Learned estimates of DFT results for known or invented materials (not simulated directly).

At the ML-r2SCAN level, monoclinic Al₇V₁₀Cr₂Tc₁₄ (space group P2₁/m) shows a formation energy of -0.43 eV/atom.
At the ML-r2SCAN+rVV10 level, a film of titanium nitride (001) on TiAl-ended antiperovskite-structured Ti₃AlC(001) (remark: this method failed a lab check) shows a work of separation of 2.07 J/m².